Estimated by a model fitted to DFT

Calculations on Si_int with charge 0 in LiTaO3 (R3c) (rhombohedral) with ML-HSE06 yield a rate-limiting migration barrier of 0.94 eV.
Calculations on Cr migration by the interstitial mechanism in Si (Fd-3m) (diamond-cubic, charge 0) with ML-r2SCAN yield a migration barrier of 0.95 eV.
With ML-r2SCAN, we obtain for Si on Zn moving with a neighbouring V_Zn with charge 0 in zinc-blende ZnS an energy barrier for diffusion (excluding formation) of 2.21 eV.
With surrogate r2SCAN, we obtain for Mo_In–V_In pair [0] in InP (F-43m) (zinc-blende) a migration energy of 2.03 eV.
With ML-predicted r2SCAN, we obtain for the interstitial Fe atom, q = +3 in Si3N4 (P63/m) (β-phase) a migration barrier of 0.36 eV.
Calculations on N in interstitial configuration in the 0 charge state in GaP (F-43m) (zinc-blende) with ML-estimated r2SCAN yield a migration barrier of 1.27 eV.
Calculations on Se(i)(0) in Sc2O3 (Ia-3) (bixbyite) with ML-predicted HSE06 yield a rate-limiting migration barrier of 1.46 eV.
With ML-r2SCAN, we obtain for C_int in charge state +2 in zinc-blende ZnSe a rate-limiting migration barrier of 0.86 eV.